Estimated by a model fitted to DFT

| Crystal | Functional | Remark | Result |
|---|---|---|---|
| face-centered cubic Rh(111)/cubic ZrB12(111) | ML-r2SCAN+rVV10 | - | work of separation per unit area 5.73 J m⁻² |
| orthorhombic ZrPtGe(001)/cubic LaNi2(111) | ML-r2SCAN+rVV10 | - | work of separation per unit area 2.74 J m⁻² |
| Cmcm ScGe2(010) on Fm-3m NbN(100) | ML-r2SCAN+rVV10 | - | work of separation per unit area 2.04 J m⁻² |
| cubic TiNiSn(110)/orthorhombic inverse perovskite Sr3SiO(100) | ML-r2SCAN+rVV10 | - | work of separation per unit area 1.57 J m⁻² |
| cubic LaH2(110)/cubic TbNiSb(110) | ML-r2SCAN+rVV10 | this method failed a lab check: work of separation | work of separation per unit area 1.62 J m⁻² |
| Ni(111) deposited on MgO(110) | ML-r2SCAN+rVV10 | this method failed a lab check: a work of adhesion's change between two substrates | interface separation energy 1.94 J m⁻² |
| cubic LaH2(111)/hexagonal Ta5N6(0001) | ML-r2SCAN+rVV10 | - | work of separation per unit area 1.55 J m⁻² |
| Pm-3m KZnF3(100) on Fm-3m GeTe(110) | ML-r2SCAN+rVV10 | - | work of separation per unit area 0.46 J m⁻² |
| cubic LaMg(110)/cubic SrHg(111) | ML-r2SCAN+rVV10 | - | work of separation per unit area 1.36 J m⁻² |
| face-centered cubic Al(111)/trigonal MgCl2(0001) | ML-r2SCAN+rVV10 | this method failed a lab check: work of separation | work of separation per unit area 0.21 J m⁻² |
| Cmcm Fe3Al2Si4(010) on Fm-3m KI(100) | ML-r2SCAN+rVV10 | this method failed a lab check: work of separation | work of separation per unit area 0.39 J m⁻² |
| Ce(111) on TiSi2(010) (C54 structure) | ML-r2SCAN+rVV10 | this method has passed no lab check, and failed one on pairs that react | interface separation energy 2.94 J m⁻² |